Estimates for ideal, clean interfaces

formula & method & remark & work of separation (WoS) [J/m^2] \\
\hline
P21212 Pd7Se4(010) on P4/mmm FePd(001) & estimated r2SCAN+rVV10 & - & 3.32 \\
Mo₃Ge (110) [Pm3̄n]/tantalum diboride (101̄1) [P6/mmm] & estimated r2SCAN+rVV10 & - & 4.16 \\
Pnma NiSi(011) on Pna21 ZnGeN2(100) & estimated r2SCAN+rVV10 & this method failed a lab check: work of separation & 3.09 \\
dimolybdenum boride (001) [I4/mcm]/zinc aluminate (100) [Fd3̄m] & estimated r2SCAN+rVV10 & this method failed a lab check: work of separation & 3.51 \\
nickel monoboride (110) [Cmcm]/Ti₆Ge₅ (011) [Ibam] & estimated r2SCAN+rVV10 & - & 3.89 \\
TaMoN (001) [P4/nmm]/iron (100) [Im3̄m] & estimated r2SCAN+rVV10 & - & 2.46 \\
Cu₂SnTe₃ (010) [Imm2]/Rb₂PtS₂ (001) [Immm] & estimated r2SCAN+rVV10 & this method failed a lab check: work of separation & 0.39 \\
Ta₂Ni (101) [I4/mcm]/Ti₅Al₂C₃ (0001) [R3̄m] & estimated r2SCAN+rVV10 & - & 4.31 \\